| compound | space group | theory | result |
|---|---|---|---|
| BaLa₂CuO₅ | I4cm, no. 108 | ML-r²SCAN+U | m_h 2.31 m₀ |
| Ti₂Ni₂Al | P4/mbm, no. 127 | ML-DFT-r2SCAN | bulk modulus B 161 GPa |
| ZrTiN₂ | P4/mmm, no. 123 | ML-DFT-r2SCAN | plasma frequency 7.72 eV |
| CuZn2GaS4 | I-4 | ML-r²SCAN+rVV10 | electron effective mass 0.205 m₀ |